Estimates for ideal, clean interfaces

{"compound": "P21/m V2O5(001) on F-43m BeSe(111)A", "method": "ML-r2SCAN+rVV10", "separation work [J m-2]": 1.3}
{"compound": "P63/mmc TaS2(0001) on Pmmn Cu3Ge(001)", "method": "ML-r2SCAN+rVV10", "separation work [J m-2]": 1.1}
{"compound": "cubic Li(110)/hexagonal NiSb(0001)", "method": "ML-r2SCAN+rVV10", "separation work [J m-2]": 2.3}
{"compound": "Fm-3m Pt(100) on Pm-3m TlCl(110)", "method": "ML-r2SCAN+rVV10", "remark": "this method failed a lab check: work of separation", "separation work [J m-2]": 1.2}
{"compound": "tetragonal NbIr(110)/cubic SrPd2(100)", "method": "ML-r2SCAN+rVV10", "separation work [J m-2]": 3.5}
{"compound": "hexagonal WN(10-10)/TaN(11-20) (P-62m)", "method": "ML-r2SCAN+rVV10", "separation work [J m-2]": 2.9}
{"compound": "cubic LaPd3(111)/orthorhombic TiGe2(001)", "method": "ML-r2SCAN+rVV10", "separation work [J m-2]": 2.4}
{"compound": "P63mc Ru7B3(0001) on P-3m1 Ag2BaS2(0001)", "method": "ML-r2SCAN+rVV10", "remark": "this method failed a lab check: work of separation", "separation work [J m-2]": 2.2}
{"compound": "monoclinic MoO2(100)/cubic Mg2Si(110)", "method": "ML-r2SCAN+rVV10", "remark": "this method failed a lab check: work of separation", "separation work [J m-2]": 1.5}
{"compound": "cubic VN(100)/cubic TaC(100)", "method": "ML-r2SCAN+rVV10", "separation work [J m-2]": 1.5}
{"compound": "cubic MgAu(110)/cubic ScSb(100)", "method": "ML-r2SCAN+rVV10", "separation work [J m-2]": 1.2}
{"compound": "tetragonal CuGaS2(110)/cubic Lu2Sn2O7(110)", "method": "ML-r2SCAN+rVV10", "separation work [J m-2]": 0.9}
{"compound": "orthorhombic BaZnOS(110)/cubic KZnF3(100)", "method": "ML-r2SCAN+rVV10", "separation work [J m-2]": 1.1}
{"compound": "Pnma SrY2O4(100) on P63/mmc ScAl3C3(0001)", "method": "ML-r2SCAN+rVV10", "separation work [J m-2]": 2.3}
{"compound": "P-3m1 CaO2H2(0001) on R-3 SbI3(0001)", "method": "ML-r2SCAN+rVV10", "separation work [J m-2]": 0.2}
{"compound": "hexagonal Ho(0001)/tetragonal W5Si3(110)", "method": "ML-r2SCAN+rVV10", "separation work [J m-2]": 3.8}
{"compound": "cubic TaN(100)/hexagonal LaZn5(11-21)", "method": "ML-r2SCAN+rVV10", "separation work [J m-2]": 1.8}
{"compound": "orthorhombic GdGaO3(001)/hexagonal CaP(10-10)", "method": "ML-r2SCAN+rVV10", "separation work [J m-2]": 1.8}
{"compound": "cubic Y2C3(110)/hexagonal LiPd(0001)", "method": "ML-r2SCAN+rVV10", "separation work [J m-2]": 2.7}
{"compound": "hexagonal Ti5Si3(10-10)/HfO2(010) (Pbca)", "method": "ML-r2SCAN+rVV10", "remark": "this method failed a lab check: work of separation", "separation work [J m-2]": 2.7}
{"compound": "rhombohedral NaInS2(10-14)/orthorhombic SrCaSi(001)", "method": "ML-r2SCAN+rVV10", "separation work [J m-2]": 1.1}
{"compound": "orthorhombic Bi2GeO5(100)/orthorhombic Rh2O3(100)", "method": "ML-r2SCAN+rVV10", "separation work [J m-2]": 2}
{"compound": "orthorhombic Si2CN4(100)/orthorhombic BeSiN2(010)", "method": "ML-r2SCAN+rVV10", "separation work [J m-2]": 2.4}
{"compound": "hexagonal Nb2GaC(0001)/hexagonal Mg(0001)", "method": "ML-r2SCAN+rVV10", "separation work [J m-2]": 3.2}
{"compound": "hexagonal Ti5Si3(10-11)/orthorhombic Ta3S2(010)", "method": "ML-r2SCAN+rVV10", "separation work [J m-2]": 1.8}
{"compound": "P4/mmm BaNb7O9(001) on F-43m CuCl(100)", "method": "ML-r2SCAN+rVV10", "remark": "this method failed a lab check: work of separation", "separation work [J m-2]": 1}
{"compound": "hexagonal Mg(0001)/tetragonal BiOBr(001)", "method": "ML-r2SCAN+rVV10", "remark": "this method failed a lab check: work of separation", "separation work [J m-2]": 0.3}
{"compound": "cubic NaBr(110)/orthorhombic SrHfO3(001)", "method": "ML-r2SCAN+rVV10", "separation work [J m-2]": 1.1}
{"compound": "cubic HoRh(110)/orthorhombic Y3Ge5(010)", "method": "ML-r2SCAN+rVV10", "separation work [J m-2]": 2.2}
{"compound": "cubic LuS(100)/cubic Cu3TaS4(100)", "method": "ML-r2SCAN+rVV10", "remark": "this method failed a lab check: work of separation", "separation work [J m-2]": 1.5}
{"compound": "Fm-3m Au(100) on Im-3m Cs(110)", "method": "ML-r2SCAN+rVV10", "separation work [J m-2]": 1.2}
{"compound": "hexagonal YB2(10-11)/hexagonal BeO(10-10)", "method": "ML-r2SCAN+rVV10", "remark": "this method failed a lab check: work of separation", "separation work [J m-2]": 1.1}